These calculated values have been blurred a little, so none is exact.

The entry for a Sb<sub>2</sub>Se<sub>3</sub>(100) [Pnma]/ErAuSn(110) [F-43m] stack (remark: 4f levels left out) records the approximate r2SCAN+rVV10 with HSE06 band edges CBO (Sb<sub>2</sub>Se<sub>3</sub> relative to ErAuSn) as about 0.27 eV.
The approximate r2SCAN+rVV10 with HSE06 band edges number for the CBO (CuAlO<sub>2</sub> relative to SiO<sub>2</sub>) of R-3m CuAlO2(11-20) on P41212 SiO2(101) is -1.7 eV.
The approximate r2SCAN+rVV10 with HSE06 band edges result for the CBO (AlInAs<sub>2</sub> relative to LaP) of an AlInAs<sub>2</sub>(100) [P-4m2] [zincblende (110)]/LaP(100) [Fm-3m] stack is 0.31 eV.
For a CdCN<sub>2</sub>(11-20) [R-3m]/HfS<sub>2</sub>(0001) [P-3m1] stack, the CBO (CdCN<sub>2</sub> relative to HfS<sub>2</sub>) at the approximate r2SCAN+rVV10 with HSE06 band edges level of theory is about 3.38 eV.
The approximate r2SCAN+rVV10 with HSE06 band edges CBO (CdS relative to Bi<sub>2</sub>Se<sub>3</sub>) for a CdS(111)A [F-43m]/Bi<sub>2</sub>Se<sub>3</sub>(0001) [R-3m] stack is 2.47 eV.
For reference, the approximate r2SCAN+rVV10 with HSE06 band edges CBO (Ba<sub>2</sub>HfS<sub>4</sub> relative to YTaO<sub>4</sub>) for I4/mmm Ba2HfS4(001) on P2/c YTaO4(11-1) is -1.83 eV.
Turning to a Na<sub>3</sub>AgO<sub>2</sub>(001) [Ibam]/BiOF(001) [P4/nmm] stack, the approximate r2SCAN+rVV10 with HSE06 band edges CBO (Na<sub>3</sub>AgO<sub>2</sub> relative to BiOF) amounts to about 2.39 eV.
If approximate r2SCAN+rVV10 with HSE06 band edges is used for a RbDyS<sub>2</sub>(10-14) [R-3m]/HfO<sub>2</sub>(110) [Pca2<sub>1</sub>] stack (remark: 4f levels left out), the resulting CBO (RbDyS<sub>2</sub> relative to HfO<sub>2</sub>) is about -0.9 eV.
